Q: What does ML-r2SCAN+rVV10 with HSE06 band edges give for a NbN(101̄0) (P6̄m2) contact to MgTe(101̄0) (P6₃mc) (remark: this method failed a lab check)?
A: The electron barrier is 2.6 eV.

Q: What does ML-r2SCAN+rVV10 with HSE06 band edges give for an YPt₂(111) (Fd3̄m) contact to Ho₂O₂Se(011̄1) (P3̄m1) (remark: this method failed a lab check; 4f levels left out)?
A: The electron barrier is 1.1 eV.

Q: What does ML-r2SCAN+rVV10 with HSE06 band edges give for a NiSi₂(111) (Fm3̄m) contact to MgO(100) (Fm3̄m) (remark: this method failed a lab check)?
A: The electron barrier is 2.7 eV.

Task: estimate the ML-r2SCAN+rVV10 with HSE06 band edges result for an Au(110) (Fm3̄m) contact to RbH(100) (Fm3̄m) (remark: this method failed a lab check).
Answer: electron barrier 0.9 eV